Mg<sub>2</sub>Re<sub>2</sub>Te<sub>5</sub> (R-3, #148) was studied in ML-DFT (r2SCAN), where its bulk elastic modulus equals 28 GPa.

Within an ML model of the study of adsorption in HSE06 (starting from r2SCAN's structures), a Ga<sub>8</sub>Sb<sub>7</sub>N(100) slab (F-43m, #216) is found to have a HSE06 adsorption energy of CO of -0.5 eV.

a Rb<sub>4</sub>Na<sub>6</sub>CdAs<sub>4</sub>(0001) slab (R3, #146) was studied in ML-DFT (r2SCAN), where its surface energy γ equals 0.2 J m-2.

a Pd<sub>3</sub>Se<sub>8</sub>(11-20) slab (R-3, #148) was studied in ML-r2SCAN+rVV10, where its WF equals 5.2 eV.

Diffusion of interstitial strontium in SrMg<sub>2</sub>Rh<sub>2</sub>B (P4/mmm, #123) (path: the easiest) was studied in ML-r2SCAN on a learned potential's paths, where its activation barrier for hopping equals 0.5 eV.

Within ML-DFT (r2SCAN), amorphous Sn81Co10Te9 oxide (remark: a learned potential made the glass) is found to have a static relative permittivity of 15.

Within ML-DFT (r2SCAN), YNiRh<sub>2</sub> (R-3m, #166) is found to have a bulk elastic modulus of 171 GPa.

an InGaSb (In fraction 0.0625)/InAlAs (In fraction 0.6875) heterostructure, (001) orientation, at the in-plane lattice constant of GaSb was studied in ML-HSE06 with spin–orbit coupling (remark: this method failed a lab check), where its CBM of the second layer relative to the first layer equals -0.5 eV.

Within ML-DFT (r2SCAN), amorphous Fe-Co-P (26 at.% Co and 5 at.% P, balance Fe) (remark: a learned potential made the glass) is found to have a ρ of 7.8 g cm⁻³.

TmAgMo2O8 (P2/c) was studied in an ML model of an optimally tuned hybrid (remark: 4f levels left out), where its estimated band gap equals 3.6 eV.

CaAl<sub>2</sub>I<sub>8</sub> (C2/m, #12) was studied in ML-hybrid DFT (HSE06), where its estimated band gap equals 4.0 eV.

Er<sub>3</sub>Ta<sub>4</sub>Al<sub>4</sub> (Immm, #71) was studied in ML-DFT (r2SCAN) (remark: 4f levels left out), where its estimated band gap equals 0.0 eV.

orthorhombic AuSn<sub>4</sub>(110) on top of tetragonal LaOBr(001), lattice match 2 was studied in ML-r2SCAN+rVV10 (remark: this method failed a lab check), where its interfacial work of separation equals 0.2 J m-2.

Within ML-hybrid DFT (HSE06), Mg<sub>3</sub>AlSbO<sub>7</sub> (I4mm, #107) (remark: without LO-TO splitting) is found to have an ω<sub>max</sub>(Γ) of 815 cm⁻¹.

A dilute Zn solute in Mg (Im-3m) was studied in ML-DFT (r2SCAN), where its solution energy E<sub>sol</sub> (elemental solute reference) equals 0.0 eV.

Within ML-DFT (r2SCAN), CoAl<sub>7</sub>O<sub>12</sub> (R-3, #148) is found to have a static k value of 10.

Within ML-HSEsol, CsLi3TiTe4 (R3m) is found to have a ΔH<sub>f</sub> of -1.0 eV atom⁻¹.

Within ML-r2SCAN+rVV10, amorphous titanium tellurium lanthanum oxide (Ti<sub>0.45</sub>Te<sub>0.3</sub>La<sub>0.25</sub>O<sub>1.875</sub>) (remark: a learned potential made the glass) is found to have an E<sub>form</sub> of -2.8 eV atom⁻¹.

Within ML-r2SCAN+rVV10, I4/mmm Ba4As2O(001) on R-3m LiCoO2(10-14) (remark: this method failed a lab check) is found to have an interfacial work of separation of 0.9 J m-2.

Within ML-DFT (r2SCAN), La2Zn6BAs2Rh13 (Cm) is found to have a bare plasma frequency ω<sub>pl</sub> of 2.7 eV.

Within ML-DFT (r2SCAN), LaRh<sub>3</sub> (R-3m, #166) is found to have a ΔH<sub>f</sub> of -0.5 eV atom⁻¹.

Fe<sub>2</sub>Ir<sub>5</sub>Ge (P312, #149) was studied in ML-hybrid DFT (HSE06), where its estimated band gap equals 0.0 eV.

A nitrogen-site vacancy in Ba<sub>2</sub>InGeN (P2<sub>1</sub>/m, #11) (in the growth that favours it most) was studied in ML-r2SCAN+rVV10 with HSE06 band edges (remark: further charges may be stable), where its formation energy with the Fermi level at midgap equals 0.2 eV.

Within ML-r2SCAN+rVV10 with HSE06 band edges, orthorhombic Ba<sub>2</sub>ZnAs<sub>2</sub>(110)/rhombohedral Sr<sub>3</sub>P<sub>2</sub>O<sub>8</sub>(0001) is found to have a VBM of the film relative to the substrate of 4.2 eV.